| formula | space group | system | functional | remark | result |
|---|---|---|---|---|---|
| CaPtV2O8 | P-3m1 | V and Pt on each other's sites, charge: 0 | ML-DFT-r2SCAN | - | close anti-site pair energy 1.94 eV |
| LaYAlGaO6 | P-1 | - | ML-DFT-r2SCAN | - | hole effective mass mh* 2.27 m0 |
| amorphous Fe58Ta42 oxide | - | - | ML-r2SCAN+rVV10 | a learned potential made the glass | material density 6.65 g/cm³ |
| Fr4Ta6Au12O35 | C2/m | T/K = 300 | ML-DFT-r2SCAN | - | isotope-pure lattice thermal conductivity (LTC) 3.6 W/(m·K) |
| amorphous SiBON (23.8 at.% Si, 14.6 at.% B, 46.3 at.% O and 15.4 at.% N) | - | - | ML-r2SCAN+rVV10 | a learned potential made the glass | material density 2.22 g/cm³ |
| YSc6NbAl2Fe6 | P4/mmm | - | ML-DFT-HSE06 | - | predicted band gap Eg 0.00 eV |
| VSb3(PO4)6 | P1 | - | ML-r2SCAN+U | - | formation energy -2.23 eV/atom |
| Mg7Ti7VZnO16 | R3 | - | ML-DFT-r2SCAN | - | conduction-band effective mass 3.1 m0 |
| PtSnTe | Pbca | - | ML-r2SCAN+rVV10 | - | rigidity modulus 60 GPa |
| Ir9Ge | P4/m | - | ML-DFT-r2SCAN | - | formation energy 0.01 eV/atom |
| K2SeO3 | P4/nmm | - | ML-DFT-r2SCAN | - | conduction-band effective mass 1.51 m0 |
| AlAs0.9375Sb0.0625/In0.25Ga0.75As on GaAs(110) | - | - | ML-HSE06+SOC | this method failed a lab check | VBO (first layer − the second layer) -0.53 eV |
| La3Ni2Ir17 | P1 | - | ML-DFT-r2SCAN | - | bulk modulus B0 240 GPa |
| amorphous magnesium indium zirconium oxide (In/(Mg+In+Zr) = 0.3, Zr/(Mg+In+Zr) = 0.28) | - | - | ML-r2SCAN+rVV10 | a learned potential made the glass | formation energy -2.80 eV/atom |
| NaRuAlH6 | F-43m | - | ML-DFT-HSE06 | - | predicted band gap Eg 3.68 eV |
| Ba3SiO | I41/a | - | ML-r2SCAN+rVV10 | - | rigidity modulus 18.5 GPa |
| amorphous Se-Ga-O (30 at.% Ga and 27 at.% O, balance Se) | - | - | an ML model of a learned potential | - | mass density ρm 4.32 g/cm³ |
| P-3m1 hafnium disulfide (0001) covered by I4/mmm NbGa3(112) | - | - | ML-r2SCAN+rVV10 with HSE06 band edges | this method failed a lab check | ΦBn 0.22 eV |
| Mo3PtGaN | P213 | - | ML-DFT-r2SCAN | - | bulk modulus B0 279 GPa |
| BaSc3Co3BiO13 | Imma | - | ML-DFT-r2SCAN | without LO-TO splitting | highest optical phonon frequency at Γ 692 1/cm |
| Ag8Al7ScF32 | P-1 | (01-1) surface | ML-DFT-r2SCAN | - | surface energy σ 0.51 J/m^2 |
| lithium(110)/yttrium orthoaluminate (100) | - | - | ML-r2SCAN+rVV10 | this method failed a lab check | work of separation (WoS) 1.34 J/m^2 |
| CuZn(110)/monolayer palladium disulfide | - | - | ML-r2SCAN+rVV10 with HSE06 band edges | this method failed a lab check | ΦBn 0.60 eV |
| double-layer SeP2 | - | - | ML-r2SCAN+rVV10 | this method failed a lab check | interlayer separation energy 0.288 J/m^2 |
| Sr3Pd4Al7 | C2/m | (001) surface | ML-r2SCAN+rVV10 | - | work function φ 3.50 eV |
| LaNi2B2 | I4/mmm | - | ML-DFT-r2SCAN | - | rigidity modulus 58 GPa |
| amorphous S-Sb-Si-Te (14 at.% Sb, 8 at.% Si and 6 at.% Te, balance S) | - | - | ML-DFT-HSE06 | a learned potential made the glass | predicted band gap excluding tail states 2.17 eV |
| In0.9375Al0.0625As/Al0.6875Ga0.3125Sb on AlSb(001) | - | - | ML-HSE06+SOC | this method failed a lab check | CBO (second layer − the first layer) 1.35 eV |
| Ca2MnO4 | I41/acd | calcium vacancy diffusion, ion charge: 2, path: the easiest | ML-r2SCAN+U on a learned potential's paths | - | migration energy ΔEm 1.57 eV |
| BaYGe2 | P21/m | neutral Ge vacancy, Ge-rich | ML-DFT-r2SCAN | - | ΔEf 1.89 eV |
| I4/mcm CuAl2(211) on R3m BaTiO3(11-20) | - | - | ML-r2SCAN+rVV10 with HSE06 band edges | this method failed a lab check | ΦBn 0.18 eV |
| amorphous titanium hafnium boron oxide (Hf/(Ti+Hf+B) = 0.23, B/(Ti+Hf+B) = 0.11) | - | - | ML-r2SCAN+rVV10 | a learned potential made the glass | elastic modulus 122 GPa |